Estimates for ideal, clean interfaces

With ML-estimated r²SCAN+rVV10, we obtain for the Cu2ZnGeS4(001)/BaF2(111) interface an ideal work of separation of 0.4 J/m^2.
Calculations on cubic SrHg(100) on top of monoclinic Nb<sub>2</sub>Se<sub>3</sub>(10-1) with ML-estimated r²SCAN+rVV10 yield an ideal work of separation of 1.5 J/m^2.
With ML-estimated r²SCAN+rVV10, we obtain for CsCl-type TbZn(110) on top of cubic HfW<sub>2</sub>(110) an ideal work of separation of 3.6 J/m^2.
With ML-estimated r²SCAN+rVV10, we obtain for Cmcm HfSi2(001) on I4/mmm NbGa3(112) an ideal work of separation of 2.6 J/m^2.